Machine-learning estimates, not calculations

β-Ga2O3 [C2/m], Hf on Ga's site next to La on Ga's site by surrogate HSE -> pairing energy (positive if bound) for (Hf_Ga-La_Ga)•• formed from Hf_Ga• + La_Ga• -0.13 eV
zircon-type ZrSiO₄, Sᵢ migration, charge state 0 by ML-HSE -> migration barrier 0.52 eV